| Compound | Symmetry | Method | Remark | Result |
|---|---|---|---|---|
| Cmcm BaPd(010) on P42/mnm MgSb2O6(101) | - | ML-r²SCAN+rVV10 with HSE06 band edges | this method failed a lab check | electron barrier height -0.05 eV |
| monoclinic Be3Mg4Si3O12Se | Pm, #6 | ML-DFT-r2SCAN | - | compression modulus 119 GPa |
| Cs2Al4Pt3Au3 | Pnma | ML-DFT-r2SCAN | - | estimated band gap 0.00 eV |
| a-Fe75P13Co12 | - | ML-DFT-r2SCAN | a learned potential made the glass | mass density 7.44 g/cm3 |